Surrogate-model predictions

CuAu-type InGaAs2, single W atom replacing Ga paired with substitutional Al on the In site at nearest-neighbour distance, an ordered alloy / surrogate HSE06 / binding energy (positive if they attract) (Al_In(0) + W_Ga(+1) → Al_In–W_Ga(+1)) -0.03 eV
diamond cubic Si [Fd-3m], C substituting for Si beside Ag replacing a Si atom / ML-HSE06 / association energy for Ag_Si(-1) + C_Si(0) → Ag_Si–C_Si(-1) 0.91 eV
Hf0.5Zr0.5O2 in hafnia's polar orthorhombic form, with Hf and Zr in alternate (001) planes, La occupying one Hf site as a nearest neighbour of the Zn-on-Hf substitution / ML-estimated HSE06 / energy released by the reaction La_Hf(-1) + Zn_Hf(-2) → La_Hf–Zn_Hf(-3) -0.03 eV
wurtzite GaN [P63mc], Li on Ga's site next to a vacancy of Ga / surrogate HSE06 / binding energy of the pair in charge state -1 1.17 eV
InGaZnO4 [P2/m], complex of Nb at a site normally held by In and one Ge atom in place of a host In atom at nearest-neighbour separation, an ordered alloy / surrogate HSE06 / binding energy (positive if they attract) (Fermi level at the valence band's top) -0.48 eV
zinc-blende GaP, interstitial F next to interstitial F / surrogate HSE06 / binding energy (positive if they attract) (F_i(-1) + F_i(-1) → F_i–F_i(-2)) -0.11 eV
cubic diamond (C), Si on C's site next to interstitial Cr / surrogate HSE06 / binding energy (positive if they attract) (Si_C(0) + Cr_i(-1) → Si_C–Cr_i(-1)) 0.93 eV
rutile TiO2, Ba substituting for Ti paired with the Zn-on-Ti substitution at nearest-neighbour distance / ML-estimated HSE06 / binding energy (positive if they attract) (Fermi level at mid-gap) -0.06 eV
cubic GaSb, substitutional C on the Sb site as a nearest neighbour of one S atom in place of a host Sb atom / ML-HSE06 / binding energy (positive if they attract) (C_Sb(-1) + S_Sb(+1) → C_Sb–S_Sb(0)) 0.13 eV
C-type Y2O3, Lu at a site normally held by Y next to Hf at a site normally held by Y / ML-estimated HSE06 / binding energy with the Fermi level at mid-gap 0.07 eV
monoclinic ZrO2, Cl on O's site next to interstitial Li / estimated HSE06 / binding energy of the complex formed via Cl_O(-1) + Li_i(0) → Cl_O–Li_i(-1) 0.41 eV
rutile GeO2, Li at an interstitial site paired with Si occupying one O site at nearest-neighbour distance / ML-estimated HSE06 / charge-neutral pair binding energy 1.75 eV
cubic In2O3, Sn at a site normally held by In and an extra Cl atom between lattice sites side by side / surrogate HSE06 / complex binding energy with E_F at the host's own trapped hole's level -0.45 eV
monoclinic Ga2O3, C_Ga-Co_i complex / ML-estimated HSE06 / binding energy for all-neutral constituents 1.31 eV
sapphire (Al2O3), 1NN complex of the Cd-on-Al substitution with a single F atom replacing O / surrogate HSE06 / binding energy (positive if they attract) (Cd_Al(-1) + F_O(-1) → Cd_Al–F_O(-2)) 1 eV
hafnon, HfSiO4, Be at a site normally held by Si in the first coordination shell of the S_O substitutional defect / ML-estimated HSE06 / binding energy associated with Be_Si(-2) + S_O(0) → Be_Si–S_O(-2) 0.68 eV
hexagonal BN, substitutional I on the N sublattice beside substitutional Cu on the B sublattice / ML-HSE06 / pair binding energy (Cu_B(-1) + I_N(+2) → Cu_B–I_N(+1)) 3.69 eV
α-quartz SiO2, interstitial Na atom in the first coordination shell of interstitial Be / ML-predicted HSE06 / binding energy (positive if they attract) (Be_i(0) + Na_i(-1) → Be_i–Na_i(-1)) 0.68 eV
rhombohedral LaAlO3, vacancy on the O sublattice next to a single P atom replacing La / ML-predicted HSE06 / binding energy (attraction positive) for P_La(+2) + v_O(+2) → P_La–v_O(+4) 0.33 eV
alpha-SnO [P4/nmm], Be at a site normally held by Sn adjacent to one Cl atom in place of a host O atom / ML-HSE06 / pair binding energy (Be_Sn(-2) + Cl_O(+1) → Be_Sn–Cl_O(-1)) 1.07 eV
4H-SiC, Pd_Si substitution beside P replacing a Si atom / ML-estimated HSE06 / association energy for P_Si(+1) + Pd_Si(0) → P_Si–Pd_Si(+1) 0.11 eV
rutile SnO2 [P42/mnm], first-neighbour pair formed by a single Mg atom replacing Sn and the Ba_Sn substitutional defect / ML-predicted HSE06 / binding energy with pair and constituents neutral 2.28 eV
β-Si3N4, nearest-neighbour configuration of Ge substituting for Si and one La atom in place of a host Si atom / ML-HSE06 / complex binding energy with E_F at the valence band's top 0.21 eV
zinc-blende GaAs, substitutional F on the As sublattice next to Zr in place of one Ga atom / estimated HSE06 / binding energy of the -1 complex 1.57 eV